{"formula": "β-Ga2O3/β-Al0.25Ga1.75O3 on β-AlGaO3(−201)", "xc": "an ML model of a dielectric-dependent hybrid with spin–orbit coupling", "remark": "this method failed a lab check", "CBM of β-Al0.25Ga1.75O3 relative to β-Ga2O3 [eV]": 0.2}
{"formula": "Ba3BN3", "sg": "P63/mmc, No. 194", "case": "antisite N on the B sublattice (NB)", "xc": "ML-DD-RSH-CAM", "remark": "further charges may be stable", "(0/+) charge transition level above the VBM [eV]": 1.0}
{"formula": "Na2TlAgBr6", "sg": "R3, No. 146", "case": "(10-11) surface plane", "xc": "ML-DFT-r2SCAN", "adsorption energy E_ads of H at the r2SCAN level [eV]": 0.1}
{"formula": "1L-GeSe contacted by niobium(110)", "xc": "ML-r2SCAN+rVV10", "energy per unit area to separate the interface into unrelaxed slabs [J m-2]": 4.5}
{"formula": "amorphous Si66Sr27Al7 oxide", "xc": "ML-DFT-HSE06", "remark": "a learned potential made the glass", "predicted gap with tail states [eV]": 5.4}
{"formula": "Rb4ZrIr3Rh3O13", "sg": "Pnma, No. 62", "xc": "ML-DFT-r2SCAN", "static εr": 12}
{"formula": "Re7B3", "sg": "P63mc, No. 186", "xc": "ML-DFT-r2SCAN", "G-modulus [GPa]": 152}
{"formula": "gallium arsenide–Zn0.6875Mg0.3125S heterointerface (substrate: AlP(001))", "xc": "ML-HSE06 with spin–orbit coupling", "remark": "this method failed a lab check", "VBM of GaAs relative to Zn0.6875Mg0.3125S [eV]": 2.0}